Estimates, from a fitted model

For each compound: ML-estimated H_V [GPa]; ML-estimated energy of formation [eV/atom]; ML-estimated Debye temperature [K]; ML-estimated thermal conductivity k [W m⁻¹ K⁻¹]
LiNi2As3O10 is 5.9, -1.55, 490, 3.7
SrYbFeAgO5 is 6.1, -2.31, 336, 2.6
Ca3Au8 is 2.59, -0.58, 184, 41
YEuB4 (Pbam) is 13.5, -0.63, 546, 16
Ge0.92Sb0.08 is 5.6, 0.02, 307, 7.6
Sb2FeSe is 2.84, -0.25, 250, 3.6
HfTa4N5 is 22.5, -1.37, 492, 28
SrYTlS3 is 1.95, -1.92, 238, 1.2
CrPdNi is 2.61, -0.04, 386, 33
LaCr0.904Al0.226Ge0.88 is 4.92, -0.58, 252, 1.8
HfNbTaTiScC5 is 27.1, -0.92, 612, 21
Tb3TaCr3O16 is 5.6, -2.71, 360, 2.5
B5Mo2 is 20.6, -0.40, 833, 66
Bi4C3 is 2.15, 0.50, 136, 6.3
Pd2.8Au0.2Pb is 2.56, -0.30, 233, 10
P0.91As0.91Ho0.08Mo0.07Mn0.03O3 is 4.51, -1.98, 321, 2.6
SnPt2Rh3 is 2.64, -0.31, 301, 30
Sb4Au is 2.19, -0.01, 181, 3.3
AlMo2C is 5.6, -0.23, 510, 28
CsFCu5V2O10 is 5.2, -1.62, 345, 1.6
Ti0.08Nb0.92C is 28.4, -0.73, 794, 41
CrRhCoAl (Fm-3m) is 6.8, -0.41, 396, 12
Ti0.6Hf0.4B2 is 23.5, -1.09, 918, 100
Cu2S5SiSr2 (C2/m) is 3.40, -1.37, 307, 1.0